Task: estimate the ML-r2SCAN result for Pd₃Pt₂In₂ intermetallic (C2/m).
Answer: C66 63 GPa